## In2MoO8Sn in C2/m
ML-PBEsol+U results
εs: 37

## Ca6S5Te in C2/m
ML-r2SCAN and r2SCAN+rVV10 results
εs: 11

## Tl2Ta2O7 in Imma
ML-r2SCANh results
εs: 73

## GeH3N7Si5 in P-3m1
ML-r2SCAN and r2SCAN+rVV10 results
εs: 6.3

## KLa2CuS4 in P-421m
ML-r2SCAN and PBEsol results
εs: 16

## C12H12CdN4O5S in P-1
ML-r2SCAN and r2SCAN+rVV10 results
εs: 4.6

## CrAlO4 in P-1
ML-HSEsol results
εs: 10

## STe3Tl2Zn in P1
ML-r2SCAN and r2SCAN+rVV10 results
εs: 18

## Ba5O15Sb4 in P-3c1
ML-r2SCANh results
εs: 19

## BeZnAs4 in P41
ML-HSEsol results
εs: 11

## BaO9Pr2Ta2 in Cmc2_1
ML-HSEsol results
εs: 48

## AgP2SbZn in P3m1
ML-DFT-r2SCAN results
εs: 36

## B4Li3O12Sc3 in P6_3mc
ML-DFT-r2SCAN results
εs: 9

## BeCd8Hg3S12 in P2/c
ML-DFT-r2SCAN results
εs: 12

## FeS2 in Pnnm
ML-DFT-r2SCAN results
εs: 19

## CdMnO6Te in P-31c
ML-r2SCAN+U and HSE06 results
εs: 12

## HfZrO4 in Pc
ML-r2SCANh results
εs: 22

## BiCs9K3La3O12 in I-43m
ML-DFT-r2SCAN results
εs: 12

## K2Se4SiZn in I-42m
ML-r2SCANh results
εs: 8

## Fe2O4Pd in I4_1/a
ML-r2SCAN+U and HSE06 results
εs: 14

## MoO5Zn2 in Immm
ML-r2SCANh results
εs: 21

## B3H12Sc in Fm-3c
ML-DFT-r2SCAN results
εs: 6.4

## K2SiF6 in P63mc
ML-DFT-r2SCAN results
εs: 5.4

## As4SbSiTe3 in P-3
ML-DFT-r2SCAN results
εs: 16

## Ga6GdO24ScY8 in R32
ML-r2SCAN, with HSE06's ε∞ results
εs: 23

## Co4Cu3GdO12 in Fmmm
ML-r2SCAN+U and HSE06 results
εs: 15

## Cl6HfK3 in P-31c
ML-r2SCAN+U+rVV10 and HSE06 results
εs: 5.8

## GaNd3NiSe7 in P6_3
ML-HSEsol results
εs: 16

## Cd2F7Sc in Cm
ML-DFT-r2SCAN results
εs: 10

## AlHgInSeTe3 in P1
ML-r2SCAN and r2SCAN+rVV10 results
εs: 13

## Ruddlesden–Popper Ba3O7Sn2
ML-DFT-r2SCAN results
εs: 17

## C2ClMgNa3O6 in Fd-3
ML-DFT-r2SCAN results
εs: 5.8